Values estimated by a neural network for known or invented materials

Calculations on the (0 1 2) surface of Te$_2$Sn [Pnma, No. 62] with ML-r2SCAN yield a surface energy of 0.15 J m-2.
Calculations on RbHoO$_2$(10$\bar{1}$4) on top of AlN(10$\bar{1}$0) with ML-r2SCAN+rVV10 (remark: this method failed a lab check) yield an ideal work of separation (W$_{sep}$) of 1.49 J m-2.
Calculations on an YSe(100)/YAlO$_3$(100) stack with ML-r2SCAN+rVV10 with HSE06 band edges (remark: this method failed a lab check) yield a Schottky barrier Φ$_n$ of 2.18 eV.
With ML-r2SCAN+rVV10, we obtain for PaLaBa$_2$S$_6$ [P222, No. 16] a K$_0$ of 57 GPa.
Calculations on ThS$_2$ [P$\bar{3}$m1, No. 164] with ML-r2SCAN+rVV10 yield an E$_f$ of -2.13 eV per atom.
With ML-r2SCAN+rVV10, we obtain for amorphous indium zinc tin oxide (Zn/(In+Zn+Sn) = 0.32, Sn/(In+Zn+Sn) = 0.16) (remark: a learned potential made the glass) a Young's modulus of elasticity of 108 GPa.
With ML-r2SCAN with HSE06's shift, we obtain for a-Ge$_{0.59}$Te$_{0.32}$Se$_{0.09}$ (remark: a learned potential made the glass; this method failed a lab check) a predicted Tauc gap of 0.36 eV.
Calculations on a substitutional Ni impurity at the K site (Ni$_{\mathrm{K}}$) in K$_3$NTeO$_3$ [R3c, No. 161] with ML-HSE06 (remark: further charges may be stable) yield a trap level E$_t$ − E$_v$ (1+/0) of 2.36 eV.
With ML-r2SCAN, quasi-harmonic to first order, we obtain for ZrC [Fm-3m] a mean linear thermal expansion coefficient at 300 K from r2SCAN of 5.7 10⁻⁶/K.
Calculations on C$_{26}$H$_{30}$N$_4$O$_9$ [P2$_1$/m, No. 11] with ML-r2SCAN+rVV10 yield an average lattice thermal conductivity κ$_L$ at 300 K without isotope scattering (Boltzmann transport equation, r2SCAN) of 1.30 W/m-K.
With ML-r2SCAN, we obtain for Rh$_6$Pt$_7$Mo$_2$ [Amm2, No. 38] an E$_f$ of -0.19 eV per atom.
With ML-r2SCAN+U, we obtain for Fe and Sr on each other's sites in SrFe7O12 [Im-3] (charge: 0) a ΔE for site exchange of a nearby atom pair of 4.02 eV.
Calculations on the (0001) surface of Fe$_7$Mo$_6$ μ phase with ML-RPBE yield a hydrogen adsorption energy calculated with the RPBE functional of -0.71 eV.
Calculations on Cl on O's site in MgCd7O8 [P3m1] with ML-HSE06 (remark: further charges may be stable) yield a trap level E$_t$ − E$_v$ (1+/0) of 1.41 eV.
Calculations on the Sb$_2$O$_3$(100)–Co(0001) interface with ML-r2SCAN+rVV10 with HSE06 band edges yield a Schottky barrier Φ$_n$ of 1.16 eV.
With ML-r2SCAN with HSE06's shift, we obtain for amorphous barium hafnium oxynitride (Ba$_{0.7}$Hf$_{0.3}$O$_{0.65}$N$_{0.433}$) (remark: a learned potential made the glass; this method failed a lab check) a predicted Tauc gap of 2.79 eV.
Calculations on monoclinic Al$_2$O$_3$(100) covered by Ba$_3$In$_2$O$_6$(001) with ML-r2SCAN+rVV10 with HSE06 band edges yield a valence band lineup (Ba$_3$In$_2$O$_6$ measured from Al$_2$O$_3$) of 0.71 eV.
Calculations on a substitutional Si impurity at the Ga site (Si$_{\mathrm{Ga}}$) in SnGa$_2$MgAs$_4$ [I$\bar{4}$2m, No. 121] with ML-r2SCAN with HSE06 band edges (remark: further charges may be stable) yield a trap level E$_t$ − E$_v$ (1+/0) of 1.14 eV.
Calculations on SnAgTm [P6$_3$mc, No. 186] with ML-r2SCAN yield an electron-phonon resistivity at 300 K of 27.2 μΩ cm.
Calculations on the β-(In$_{0.25}$Ga$_{0.75}$)$_2$O$_3$/β-Ga$_2$O$_3$ heterojunction grown on β-Al$_{1.25}$In$_{0.25}$Ga$_{0.5}$O$_3$(010) with an ML model of a dielectric-dependent hybrid + SOC (remark: this method failed a lab check) yield a valence band lineup (β-In$_{0.5}$Ga$_{1.5}$O$_3$ measured from β-Ga$_2$O$_3$) of 0.09 eV.
Calculations on a TiO(001)/ZnO(11$\bar{2}$0) stack with ML-r2SCAN+rVV10 with HSE06 band edges (remark: this method failed a lab check) yield a Schottky barrier Φ$_n$ of -0.24 eV.
With ML-r2SCAN, we obtain for the (2 0 1) surface of Hf$_3$Ge$_2$ [P4/mbm, No. 127] a workfunction of 4.19 eV.
Calculations on the (11-21) surface of BeAlAsS [P63mc] with ML-r2SCAN yield a surface energy of 0.84 J m-2.
With ML-r2SCAN+rVV10 with HSE06 band edges, we obtain for CuAlS$_2$(101) covered by CaNb$_2$O$_6$(010), coincidence cell 2 a valence band lineup (CaNb$_2$O$_6$ measured from CuAlS$_2$) of -3.34 eV.
Calculations on HgTmOSe [Cmme, No. 67] with ML-r2SCAN yield a m$_e$* of 0.53 m_0.
Calculations on the Sb–Ge exchange defect in GeSb$_3$O$_6$ [P$\bar{3}$, No. 147] (charge: 0) with ML-r2SCAN yield a ΔE for site exchange of a nearby atom pair of 2.00 eV.
Calculations on the baddeleyite-type HfO$_2$(111)–Cu$_3$Au(111) interface with ML-r2SCAN+rVV10 (remark: this method failed a lab check) yield a separation work of 0.90 J m-2.
Calculations on OsRe$_5$Zr$_3$ [R$\bar{3}$, No. 148] with ML-r2SCAN yield a K$_0$ of 270 GPa.
Calculations on a-Se$_{0.37}$Sr$_{0.29}$As$_{0.18}$Sb$_{0.16}$ with ML-r2SCAN (remark: a learned potential made the glass) yield an ε$_s$ of 19.4.
Calculations on NbBiO$_4$ [C2/c, No. 15] with ML-r2SCAN yield an electronic dielectric constant of 6.10.
Calculations on NaErGeO4 [Pnma] with ML-r2SCAN (remark: without LO-TO splitting) yield a top zone-centre optical mode of 840 cm⁻¹.
Calculations on Ba5Zn2In [I4/mcm] with ML-r2SCAN yield a predicted bandgap of 0.00 eV.